The ML-estimated total thermal conductivity of CuCr$_{0.61}$Sn$_{1.39}$S$_4$ is 0.0130 W/(cm K).

Right, the ML-estimated thermal conductivity λ of BaNd2O4 is 1.7 W/(m K).

For comparison, Ca$_2$ErMg$_4$Sb$_5$ has an ML-estimated room-temperature thermal conductivity of 2.04 W/m·K.

Furthermore, Rb$_2$ZrBr$_6$ exhibits an ML-estimated heat conductivity of 0.53 W/mK.

RT ML-estimated thermal conductivity of GaTe$_3$Si: 1.37 W/(m K)

For comparison, Y$_2$Si$_{0.6}$Ge$_{0.4}$O$_5$ has an ML-estimated total thermal conductivity of 0.028 W/(cm K).

Figure 3. Structure of Pr$_{2.98}$Pb$_{0.02}$Fe$_5$O$_{12}$, whose ML-estimated thermal conductivity is 7.1 W/(m K).

RT ML-estimated thermal conductivity of Pb$_{0.8}$Ag$_{0.2}$Se: 0.47 W/mK